* Ca4Cu3Ba [Pmm2]: ML-r²SCAN mean interband ε2 from 800 to 2500 nm 34.4
* La3HgAlS7 [P63]: ML-r²SCAN strongest infrared line 241 cm-1
* La2Tl14TeW7O34 [Pnma]: ML-r²SCAN shifted to the HSE06 gap+SOC Abbe number 12.9
* AgAlI4 [P-42c]: ML-r²SCAN+rVV10 predicted band gap with spin-orbit coupling 3.18 eV